All results below come from a machine-learned surrogate that estimates what the named method would give; none is a calculation or measurement. Some random noise has been added.

For bulk 2H-MoS2 with a single Br atom replacing S sitting right next to the S vacancy (remark: all defects neutral), we find the ML-HSE06 pair binding energy to be 0.8 eV.
Method: ML-r2SCAN; property: interfacial segregation energy; structure: K on Si(001) with Bi occupying one Si site at the interface (remark: an idealized interface); value: -2.1 eV.
The neutral-pair binding energy (positive when the pair is more stable than its separate neutral parts) for Ca occupying one Hf site immediately neighbouring substitutional As on the O site in HfO2 (P21/c), according to ML-HSE06, is 2.38 eV.
The ML-HSE06 result for the trapping energy (energy released when the neutral cluster binds one more neutral interstitial) of interstitial H attached to a vacancy with four Ga on neighbouring lattice sites in germanium is 2.2 eV.
For the work of separation (relaxed, with the impurity staying on whichever surface gives the lower energy) of a film of Ga(010) on MgF2(100) (rutile structure) with 1.3e15 atoms/cm² of O at the interface (remark: this method failed a lab check: a work of adhesion's change between two substrates), ML-r2SCAN+rVV10 yields about 1.0 J/m2.
